{"formula": "Ni3ZrO5", "sg": "P-1, #2", "case": "300 K", "xc": "ML-r2SCAN+U", "phonon thermal conductivity of the isotopically pure crystal [W/(m·K)]": 7.7}
{"formula": "Zn2Si3O6(TeO3)2", "sg": "P1, #1", "case": "temperature: 300", "xc": "ML-DFT (r2SCAN)", "isotopically pure average lattice thermal conductivity at 300 K (r2SCAN, BTE) [W/(m·K)]": 2.10}
{"formula": "CaCdP3I", "sg": "P-1, #2", "case": "300 K", "xc": "ML-r2SCAN+rVV10", "phonon thermal conductivity of the isotopically pure crystal [W/(m·K)]": 1.51}
{"formula": "Ag2GeTe3", "sg": "Cmc2_1, #36", "case": "temperature: 300", "xc": "ML-r2SCAN+rVV10", "isotopically pure average lattice thermal conductivity at 300 K (r2SCAN, BTE) [W/(m·K)]": 0.53}